Predictions of a model fitted to DFT (not calculations).

amorphous Al0.47Pb0.39Ba0.14O1.23 | ML-r²SCAN+rVV10 (remark: a learned potential made the glass) | elastic modulus (E) 48.6 GPa
F-43m ScPtSb(110) on Ibam Ba2ZnAs2(110) | ML-r²SCAN+rVV10 with HSE06 band edges | valence band offset E_v(ScPtSb) − E_v(Ba2ZnAs2) 0.62 eV